{"compound": "R-3m Bi2Se3(0001) on P63mc AlN(11-20)", "method": "ML-r²SCAN+rVV10", "interfacial dipole energy [eV]": -0.33}
{"compound": "Li2CoCu3GeO7", "space_group": "I-42m", "method": "ML-r²SCAN+U", "stiffness coefficient c66 [GPa]": 57.2}
{"compound": "Ba2CaRh3Bi4", "space_group": "P-4m2", "method": "ML-r²SCAN+rVV10", "ε1 at 633 nm": 0.0}
{"compound": "Ba2MgAg2", "space_group": "P4/mbm", "method": "ML-DFT (r2SCAN)", "DOS(EF) [per eV per atom]": 0.67}
{"compound": "Sr2CuO2Br2", "space_group": "I4/mmm", "method": "ML-r²SCAN+U", "DOS effective mass m*_DOS (holes) [m_e]": 2.33}
{"compound": "La5CaOs3O16", "space_group": "P-1", "method": "ML-DFT (r2SCAN)", "spin wave (SW) bandwidth WSW [meV]": 53}
{"compound": "Rb2LiAlI6", "space_group": "Fm-3m", "method": "ML-r²SCAN+rVV10 shifted to the HSE06 gap", "Abbe number (νd)": 14.6}
{"compound": "SiO2", "space_group": "P3121", "system": "neutral vacant oxygen site, O-rich", "method": "ML-DFT (r2SCAN)", "ΔM_net [μ_B]": 0.00}
{"compound": "NiTi2NbN5", "space_group": "R3m", "method": "ML-DFT (r2SCAN)", "cohesive energy (E_coh) [eV atom⁻¹]": 6.00}
{"compound": "Ga2CuO4", "space_group": "I4/mmm", "method": "ML-DFT (r2SCAN)", "hole effective mass in the ab plane [m_e]": 1.60}
{"compound": "Ta2MoAuSb", "space_group": "P4/mmm", "method": "ML-DFT (r2SCAN)", "reflectivity for light of wavelength 650 nm [%]": 55.0}
{"compound": "Mn3Zn2Ag2F13", "space_group": "Cm", "method": "ML-r²SCAN+U", "splitting between the top valence band and the next same-spin band [eV]": 0.059}
{"compound": "ZrSnSe3", "space_group": "Pnma", "method": "ML-r²SCAN+SOC", "spin-orbit-induced spin splitting in the valence band [meV]": 0.00}
{"compound": "MgZn3Cd2Sn6As12", "space_group": "P212121", "method": "ML-DFT (r2SCAN)", "maximum thickness-shear electromechanical coupling coefficient k² [%]": 0.0}
{"compound": "K2SnP2", "space_group": "Ibam", "method": "ML-r²SCAN+rVV10 shifted to the HSE06 gap", "index of refraction at 589 nm": 2.73}
{"compound": "ZnMn2Se4", "space_group": "Fd-3m", "method": "ML-DFT (r2SCAN)", "max. atomic moment [μ_B]": 4.1}
{"compound": "ZnBeGe2N4", "space_group": "Pc", "system": "B on Ge's site", "method": "ML-r²SCAN, against HSE06's band edges", "depth of the deepest CTL from the closest band edge [eV]": 0.72}
{"compound": "Y2NCu3Ge4", "space_group": "P-4m2", "method": "ML-DFT (r2SCAN)", "ρλ [×10⁻¹⁶ Ω m²]": 20.1}
{"compound": "KLi2AsSe4", "space_group": "I-42m", "method": "ML-DFT (r2SCAN)", "hole effective mass in the ab plane [m_e]": 1.16}
{"compound": "NiWRhIr", "space_group": "R3m", "method": "ML-DFT (r2SCAN)", "product of resistivity and electron mean free path along the least favourable axis [×10⁻¹⁶ Ω m²]": 16.2}
{"compound": "BaRe2Sn4Rh2", "space_group": "Pnma", "method": "ML-DFT (r2SCAN)", "imaginary part of the interband dielectric function at 1.5 eV": 22.9}
{"compound": "Zn5Se4S", "space_group": "R3m", "system": "aluminum substituting for zinc", "method": "ML-hybrid DFT (HSE06)", "remark": "further charges may be stable", "charge-state transition level (0/+) under the CBM [eV]": 0.02}
{"compound": "Hg3Tl2Sb3", "space_group": "C2/m", "method": "ML-r²SCAN+rVV10", "remark": "probably metallic, and in good metals electrons carry most of the heat", "glass limit of κ_lat [W m⁻¹ K⁻¹]": 0.262}
{"compound": "TiLaMg", "space_group": "P4/nmm", "method": "ML-DFT (r2SCAN)", "volume per atom [Å³/atom]": 26.5}